Estimated by a model fitted to DFT

Task: estimate the ML-HSE result for the Na_i–Li_i complex in monoclinic hafnium dioxide (remark: shallow levels aren't counted).
Answer: (2+/0) charge transition level above the VBM 5.06 eV